Throughout this document, values are a machine-learned model's estimates of what the named functional would produce, not calculations or measurements. Some random noise has been added.

Applied to substitutional cadmium neighboring substitutional sodium in diamond cubic Si, ML-estimated DFT-HSE06 gives the Eb (positive = bound) for neutral defects as about 1.6 eV.
The ML-estimated DFT-HSE06 result for the Eb (positive if bound) for neutral defects of Mo on Ge's site next to interstitial Hf in diamond-cubic Ge (Fd-3m) is 2.13 eV.
In the ML-estimated DFT-HSE06 description of a defect pair of zinc substituting for germanium and platinum substituting for silicon (ZnGe–PtSi) in zinc-blende Si0.5Ge0.5 (an ordered alloy), the binding energy (positive if they attract) (between neutral defects) is about 0.7 eV.
The incremental binding energy (separate cluster and interstitial minus the combined complex, all neutral) for a vacancy with one P on neighbouring lattice sites in silicon after capturing an interstitial Al atom, according to ML-estimated DFT-HSE06, is 6.00 eV.
Based on ML-estimated DFT-HSE06, the total binding energy for a vacancy with one Se and three B on neighbouring lattice sites in Si (remark: all defects neutral) is estimated at 4.9 eV.
The neutral-interstitial binding energy obtained with ML-estimated DFT-HSE06 for an interstitial Na atom bound to a complex of one vacancy and two N on adjoining lattice sites in germanium is 3.6 eV.
The ML-estimated DFT-HSE06 functional places the overall binding energy for a dopant-vacancy complex of composition Ge3BV in diamond cubic Si (Fd-3m) (remark: all defects neutral) at 2.2 eV.
This section concerns Ti on Ge's site next to interstitial Ni in diamond-cubic Ge (Fd-3m), whose E<sub>b</sub> (neutral pair from neutral constituents, energy cost of separating the pair) in ML-estimated DFT-HSE06 is 1.8 eV.
The short answer is that the ML-estimated DFT-HSE06 pairing energy (neutral pair from neutral constituents, energy cost of separating the pair) for a complex of a N interstitial and a Sn atom occupying a Ge lattice site (N_{i}–Sn_{Ge}) in zinc-blende Si0.5Ge0.5 (ordered arrangement of the alloy atoms) is about 0.4 eV.
The ML-estimated DFT-HSE06 functional places the attachment energy (one extra neutral interstitial joining a neutral cluster, positive if bound) for the defect in α-germanium made by adding Co at an interstitial site to the dopant-decorated vacancy CV at 4.07 eV.
In this work, the interstitial detachment energy (cost of moving the added interstitial far from the cluster, all species neutral) for the complex formed when the Ta interstitial joins the B3V cluster in diamond cubic Si (Fd-3m) at the ML-estimated DFT-HSE06 level is 4.68 eV.
The ML-estimated DFT-HSE06 number for the total binding energy (fully separated minus clustered, neutral charge states throughout) of a cluster of one Se and two B substituted next to a vacancy in silicon-I is 4.4 eV.
The ML-estimated DFT-HSE06 result for the interstitial trapping energy (energy before capture minus energy after, neutral charge states throughout) of an interstitial Zn atom added to the vacancy-dopant cluster Al3V in silicon-I is 2.60 eV.
In the ML-estimated DFT-HSE06 description of interstitial Cl next to interstitial S in diamond cubic Si (Fd-3m), the binding energy Eb for neutral defects (positive if bound) is 0.2 eV.
For the association energy (neutral pair from neutral constituents, isolated defects minus complex) for interstitial Au next to interstitial O in diamond-cubic Ge (Fd-3m), the ML-estimated DFT-HSE06 value is 1.05 eV.
